Estimated by a model fitted to DFT

ML-predicted r2SCAN+rVV10 run on TaIr₃ (111) (Pm3̄m)/TiSb₂ (112) (I4/mcm) finished: W_sep = 3.2 J m-2
ML-predicted r2SCAN+rVV10 run on TaON (100) (P2₁/c)/PbTe (100) (Fm3̄m) finished: W_sep = 0.5 J m-2
ML-predicted r2SCAN+rVV10 run on Im-3m Mo(100) on Pa-3 ZnSe2(100) (remark: this method failed a lab check: work of separation) finished: W_sep = 3.5 J m-2
ML-predicted r2SCAN+rVV10 run on V (110) on MgSiN₂ (100) (β-NaFeO2 structure) (remark: this method failed its lab check) finished: W_sep = 3 J m-2
ML-predicted r2SCAN+rVV10 run on P-6m2 NbN(10-10) on Fm-3m Ir(100) finished: W_sep = 3.2 J m-2
ML-predicted r2SCAN+rVV10 run on PtSe₂ (0001) (P3̄m1)/ZrO₂ (111) (Fm3̄m) (remark: this method failed a lab check: work of separation) finished: W_sep = 0.6 J m-2
ML-predicted r2SCAN+rVV10 run on Ni₃Ge (111) (Pm3̄m)/RbPrSe₂ (0001) (R3̄m) (remark: this method failed a lab check: work of separation) finished: W_sep = 0.5 J m-2
ML-predicted r2SCAN+rVV10 run on VN (100) (Fm3̄m)/MgGeAs₂ (100) (I4̄2d) (remark: this method failed a lab check: work of separation) finished: W_sep = 1.3 J m-2
ML-predicted r2SCAN+rVV10 run on Ni₃Se₂ (011̄2) (R32)/Ca₃BiN (110) (Pm3̄m) (remark: this method failed a lab check: work of separation) finished: W_sep = 0.9 J m-2
ML-predicted r2SCAN+rVV10 run on TaMoN (001) (P4/nmm)/GaSb (110) (F4̄3m) (remark: this method failed a lab check: work of separation) finished: W_sep = 0.9 J m-2
ML-predicted r2SCAN+rVV10 run on Nb₃S₄ (101̄0) (P6₃/m)/PtAl (110) (P2₁3) finished: W_sep = 1.9 J m-2
ML-predicted r2SCAN+rVV10 run on NbRh₃ (100) (Pm3̄m)/TaMoN (001) (P4/nmm) finished: W_sep = 2.9 J m-2
ML-predicted r2SCAN+rVV10 run on Ru₄Si₃ (001) (Pnma)/ZrN (100) (Fm3̄m) finished: W_sep = 2.9 J m-2
ML-predicted r2SCAN+rVV10 run on ScPt (111) (Pm3̄m)/NaErS₂ (101̄4) (R3̄m) (remark: this method failed a lab check: work of separation) finished: W_sep = 1.3 J m-2
ML-predicted r2SCAN+rVV10 run on NdSb (100) (Fm3̄m)/Mg₂PN₃ (100) (Cmc2₁) (remark: this method failed a lab check: work of separation) finished: W_sep = 0.7 J m-2
ML-predicted r2SCAN+rVV10 run on P63/mmc Ti3Al(10-10) on P63/mmc SrAgP(0001) (remark: this method failed a lab check: work of separation) finished: W_sep = 2.4 J m-2
ML-predicted r2SCAN+rVV10 run on I4/mcm Mo2B(001) on P4/mmm FePt(100) finished: W_sep = 5.2 J m-2
ML-predicted r2SCAN+rVV10 run on Pm-3m LaMg(110) on Cmce CoGe2(110) finished: W_sep = 2.7 J m-2
ML-predicted r2SCAN+rVV10 run on Si (100) (Fd3̄m)/Zn₂SnO₄ (001) (Imma) [spinel (100)] finished: W_sep = 2.2 J m-2
ML-predicted r2SCAN+rVV10 run on Fm-3m Co2FeSi(110) on P21/c Pb2O3(100) (remark: this method failed a lab check: work of separation) finished: W_sep = 2.3 J m-2
ML-predicted r2SCAN+rVV10 run on YIr₂ (110) (Fd3̄m)/CaPtO₃ (110) (Cmcm) (remark: this method failed a lab check: work of separation) finished: W_sep = 4.6 J m-2
ML-predicted r2SCAN+rVV10 run on Pnma GdScO3(001) on R-3m NaInS2(10-14) finished: W_sep = 0.9 J m-2
ML-predicted r2SCAN+rVV10 run on Mg (101̄0) (P6₃/mmc)/MgAu (100) (Pm3̄m) finished: W_sep = 2.2 J m-2
ML-predicted r2SCAN+rVV10 run on P63/mmc Ti(0001) on I-42d CaGeN2(110) (remark: this method failed a lab check: work of separation) finished: W_sep = 3.1 J m-2